Estimated by a model fitted to DFT

{"formula": "Ag(001)/RuO₂(100) interface", "xc": "estimated r²SCAN+rVV10", "remark": "this method has passed no lab check, and failed one on pairs that react", "work of separation [J/m²]": 1.31}
{"formula": "P6/mmm ScB2(0001) on I4/mmm NbPd3(112)", "xc": "estimated r²SCAN+rVV10", "work of separation [J/m²]": 4.84}
{"formula": "Pnma TiB(210) on I4/mcm TiSb2(101)", "xc": "estimated r²SCAN+rVV10", "work of separation [J/m²]": 2.58}
{"formula": "P4/mcc TaTe4(100) on Pnnm PtO2(010)", "xc": "estimated r²SCAN+rVV10", "remark": "this method failed a lab check: work of separation", "work of separation [J/m²]": 1.04}
{"formula": "YMg(111) [Pm-3m]/Ta₂Te₃(20-1) [C2/m]", "xc": "estimated r²SCAN+rVV10", "work of separation [J/m²]": 1.5}
{"formula": "Ta(110)/Ta-terminated TaB₂(0001) interface", "xc": "estimated r²SCAN+rVV10", "remark": "this method has passed no lab check, and failed one on pairs that react", "work of separation [J/m²]": 5.76}
{"formula": "YMg(100) [Pm-3m]/NbIr₃(110) [Pm-3m]", "xc": "estimated r²SCAN+rVV10", "work of separation [J/m²]": 4.94}
{"formula": "ZnF₂(100) [P4₂/mnm]/Ba₃In₂O₆(001) [I4/mmm]", "xc": "estimated r²SCAN+rVV10", "work of separation [J/m²]": 0.72}